Estimated by a model fitted to DFT

* Pnma Ir2Si(010) on Pnma YScO3(100): ML-estimated r2SCAN+rVV10 (remark: this method failed a lab check: work of separation) work of separation 1.84 J/m²
* hexagonal TaB2(10-11)/tetragonal Ba2CaWO6(112) junction: ML-estimated r2SCAN+rVV10 (remark: this method failed a lab check: work of separation) work of separation 1.66 J/m²
* Cmcm FeAl6(001) on I4/mcm Cr5B3(112): ML-estimated r2SCAN+rVV10 work of separation 4.35 J/m²
* I4/mmm Gd2BiO2(103) on F-43m GaSb(110): ML-estimated r2SCAN+rVV10 (remark: this method failed a lab check: work of separation) work of separation 0.79 J/m²
* hexagonal MgB2(10-11)/tetragonal CoPt(100) junction: ML-estimated r2SCAN+rVV10 work of separation 3.65 J/m²
* Al(111) on TiO2-ended SrTiO3(001) (cubic perovskite structure): ML-estimated r2SCAN+rVV10 (remark: this method failed a lab check: a work of adhesion's change between two substrates) work of separation 1.37 J/m²
* tetragonal V8N(110)/rock-salt MgO(100) junction: ML-estimated r2SCAN+rVV10 (remark: this method failed a lab check: work of separation) work of separation 2.08 J/m²
* bcc Nb(110)/hexagonal LaSeF(0001) junction: ML-estimated r2SCAN+rVV10 (remark: this method failed a lab check: work of separation) work of separation 0.99 J/m²